Estimates for ideal, clean interfaces

At the surrogate r2SCAN+rVV10 level, Fd-3m LaRu2(111) on Ccce AuSn4(010) shows a W_sep of 2.44 J/m².

At the surrogate r2SCAN+rVV10 level, orthorhombic V6Si5(011)/hexagonal MgB2(10-10) shows a W_sep of 4.54 J/m².

According to surrogate r2SCAN+rVV10, the Ce(001)–MgB-ended MgB2(10−14) interface (remark: this method has passed no lab check, and failed one on pairs that react) has a W_sep of 2.95 J/m².

According to surrogate r2SCAN+rVV10, cubic Nb3Sn(111)/trigonal MgCl2(0001) (remark: this method failed a lab check: work of separation) has a W_sep of 0.35 J/m².

At the surrogate r2SCAN+rVV10 level, orthorhombic ZrSi2(010)/hexagonal Tm(0001) shows a W_sep of 3.75 J/m².

According to surrogate r2SCAN+rVV10, cubic ZrC(100)/cubic TiC(100) has a W_sep of 2.04 J/m².

At the surrogate r2SCAN+rVV10 level, tetragonal TiSb2(110)/hexagonal Lu(0001) shows a W_sep of 2.73 J/m².

According to surrogate r2SCAN+rVV10, cubic Th3P4(110)/orthorhombic FeSe2(010) has a W_sep of 1.27 J/m².

According to surrogate r2SCAN+rVV10, cubic Li(110)/orthorhombic W2C(010) has a W_sep of 2.95 J/m².

According to surrogate r2SCAN+rVV10, Pcca BiGaO3(100) on I4/mmm Ba2ZrS4(001) has a W_sep of 1.12 J/m².

According to surrogate r2SCAN+rVV10, cubic LaAlO3(100)/tetragonal CaWO4(001) has a W_sep of 1.6 J/m².

According to surrogate r2SCAN+rVV10, trigonal AlAsO4(0001)/cubic CaF2(111) has a W_sep of 1.18 J/m².

According to surrogate r2SCAN+rVV10, Im-3m Ta(100) on Pnma LaInO3(100) (remark: this method failed a lab check: work of separation) has a W_sep of 3.25 J/m².

According to surrogate r2SCAN+rVV10, hexagonal Cr2AlC(0001)/orthorhombic Cu3Al(001) has a W_sep of 4.27 J/m².

According to surrogate r2SCAN+rVV10, hexagonal YCo5(0001)/cubic Ca(111) has a W_sep of 2.73 J/m².

According to surrogate r2SCAN+rVV10, cubic SrMg(100)/tetragonal LaCuOSe(102) (remark: this method failed a lab check: work of separation) has a W_sep of 1.17 J/m².

At the surrogate r2SCAN+rVV10 level, Fm-3m Fe3Al(110) on Fm-3m YN(100) (remark: this method failed a lab check: work of separation) shows a W_sep of 1.92 J/m².

According to surrogate r2SCAN+rVV10, tetragonal TiH2(101)/hexagonal HfB2(10-11) has a W_sep of 2.75 J/m².

At the surrogate r2SCAN+rVV10 level, hexagonal WC(10-11)/orthorhombic HfTe5(010) shows a W_sep of 1.45 J/m².

At the surrogate r2SCAN+rVV10 level, P63/mmc Re(10-10) on P63/mmc Ta2AlC(0001) shows a W_sep of 6.08 J/m².

At the surrogate r2SCAN+rVV10 level, tetragonal MgF2(110)/cubic BN(110) shows a W_sep of 0.58 J/m².

At the surrogate r2SCAN+rVV10 level, hexagonal Hf(0001)/monoclinic AlWO4(20-1) (remark: this method failed a lab check: work of separation) shows a W_sep of 3.22 J/m².

At the surrogate r2SCAN+rVV10 level, orthorhombic W2C(101)/cubic HfO2(111) (remark: this method failed a lab check: work of separation) shows a W_sep of 1.93 J/m².

According to surrogate r2SCAN+rVV10, the Sb(0001)–Mo2B(101) interface (remark: this method has passed no lab check, and failed one on pairs that react) has a W_sep of 2.33 J/m².